Machine-learning estimates for materials that may not exist (not calculations).

When a LaZn5/germanium(110) Schottky junction is calculated with ML-r2SCAN with HSE06 band edges (remark: this method failed a lab check), the electron barrier is 0.51 eV.